Estimates from a network trained on simulations (not first-principles results):

## BeTiN2 in I-42d, #122, Fe atom occupying a Be lattice site
ML-r2SCAN with HSE06 band edges results
remark: further charges may be stable
(+/0) defect level above the top of the valence band: 2.13 eV

## BGaP2 in R3m, #160, missing P atom
ML-r2SCAN with HSE06 band edges results
remark: further charges may be stable
(+/0) defect level above the top of the valence band: 0.54 eV

## InSb (indium monoantimonide) in P6_3mc, #186, Sn atom occupying an In lattice site
ML-HSE06 results
remark: further charges may be stable
(+/0) defect level above the top of the valence band: 0.38 eV

## Cu2HgSiTe3S in Cm, #8, Mg atom occupying a Hg lattice site
ML-HSE06 results
remark: further charges may be stable
(+/0) defect level above the top of the valence band: 0.01 eV

## Sr3SiO in Pnma, #62, N atom occupying a Si lattice site
ML-HSE06 results
remark: further charges may be stable
(+/0) defect level above the top of the valence band: 0.43 eV

## MgGa2Fe2Hg4Sb2S12 in R-3, #148, Ga on the Hg site
ML-HSE06 results
remark: further charges may be stable
(+/0) defect level above the top of the valence band: 1.33 eV

## BaBe3Te4 in I-42m, #121, Cu atom occupying a Be lattice site
ML-r2SCAN+rVV10 with HSE06 band edges results
remark: further charges may be stable
(+/0) defect level above the top of the valence band: 0.08 eV

## Be5FeO6 in C2/m, #12, Dy atom occupying a Fe lattice site
ML-r2SCAN with HSE06 band edges results
remark: further charges may be stable; 4f levels left out
(+/0) defect level above the top of the valence band: 3.22 eV

## wurtz-stannite Cu2HgSiSe4, Cr atom occupying a Si lattice site
ML-HSE06 results
remark: further charges may be stable
(+/0) defect level above the top of the valence band: 0.01 eV

## CaGa2S4 in P4/nbm, Ca vacancy
ML-r2SCAN+rVV10 with HSE06 band edges results
remark: further charges may be stable
(+/0) defect level above the top of the valence band: 0.44 eV

## HgCdSeS in R3m, #160, In atom occupying a Cd lattice site
ML-r2SCAN+rVV10 with HSE06 band edges results
remark: further charges may be stable
(+/0) defect level above the top of the valence band: 0.65 eV

## Rb2TlGaSn4 in Cc, #9, missing Rb atom
ML-r2SCAN with HSE06 band edges results
remark: further charges may be stable
(+/0) defect level above the top of the valence band: 0.05 eV

## PbSn(AsO4)2 in C2/m, #12, As on the Pb site
ML-r2SCAN with HSE06 band edges results
remark: further charges may be stable
(+/0) defect level above the top of the valence band: 2.62 eV

## Mg3TeSe2 in Cc, #9, vanadium atom occupying a Mg lattice site
ML-r2SCAN+rVV10 with HSE06 band edges results
remark: further charges may be stable
(+/0) defect level above the top of the valence band: 1.52 eV

## Ni2CdGeSe3S in C2/c, #15, Ag atom occupying a Ni lattice site
ML-r2SCAN with HSE06 band edges results
remark: further charges may be stable
(+/0) defect level above the top of the valence band: 0.42 eV

## Ca4Al6O13 (C4A3) in I-43m, #217, In atom occupying an O lattice site
ML-r2SCAN with HSE06 band edges results
remark: further charges may be stable
(+/0) defect level above the top of the valence band: 3.99 eV

## NaCuTiS3 in Pnma, #62, Mg atom occupying a Cu lattice site
ML-HSE06 results
remark: further charges may be stable
(+/0) defect level above the top of the valence band: 0.74 eV

## SrWO4 (strontium tungsten oxide) in I4_1/a, #88, Ag atom occupying an O lattice site
ML-r2SCAN with HSE06 band edges results
remark: further charges may be stable
(+/0) defect level above the top of the valence band: 3.60 eV

## PtS2 (platinum disulphide) in R-3m, #166, interstitial H atom
ML-HSE06 results
remark: further charges may be stable
(+/0) defect level above the top of the valence band: 1.29 eV

## Cd4Te3S in Pmn2_1, #31, In atom occupying a Cd lattice site
ML-HSE06 results
remark: further charges may be stable
(+/0) defect level above the top of the valence band: 1.59 eV

## BeHg2S3 in Cmc21, Hg on S's site
ML-DD-RSH-CAM results
remark: further charges may be stable
(+/0) defect level above the top of the valence band: 1.93 eV

## Ga2S3 in P61, interstitial S
ML-r2SCAN with HSE06 band edges results
remark: further charges may be stable
(+/0) defect level above the top of the valence band: 0.69 eV

## Bi2O2S in P-3m1, interstitial Bi
ML-HSE06 results
remark: further charges may be stable
(+/0) defect level above the top of the valence band: 1.78 eV

## Ag10Mo12O43 in P-1, Mo vacancy
ML-r2SCAN with HSE06 band edges results
remark: further charges may be stable
(+/0) defect level above the top of the valence band: 0.43 eV

## Ca2Nb2O7 (calcium pyroniobate) in Cmc2_1, #36, Ca interstitial
ML-r2SCAN with HSE06 band edges results
remark: further charges may be stable
(+/0) defect level above the top of the valence band: 4.25 eV

## BaGe(PO4)2 in C2/m, #12, missing O atom
ML-DD-RSH-CAM results
remark: further charges may be stable
(+/0) defect level above the top of the valence band: 4.41 eV

## TiO2 (titanium(IV) oxide) in P4_2/mnm, #136, Ta atom occupying a Ti lattice site
ML-r2SCAN with HSE06 band edges results
remark: further charges may be stable
(+/0) defect level above the top of the valence band: 3.21 eV

## Mg2V2O7 (magnesium pyrovanadate) in C2/c, #15, missing vanadium atom
ML-HSE06 results
remark: further charges may be stable
(+/0) defect level above the top of the valence band: 1.82 eV

## Y3InO6 in P1, #1, missing In atom
ML-r2SCAN with HSE06 band edges results
remark: further charges may be stable
(+/0) defect level above the top of the valence band: 1.14 eV

## Li3Zn2SbO6 in C2/m, #12, Co atom occupying a Zn lattice site
ML-r2SCAN with HSE06 band edges results
remark: further charges may be stable
(+/0) defect level above the top of the valence band: 2.12 eV

## TiSiO4 (titanium orthosilicate) in F-43m, #216, missing O atom
ML-r2SCAN with HSE06 band edges results
remark: further charges may be stable
(+/0) defect level above the top of the valence band: 2.45 eV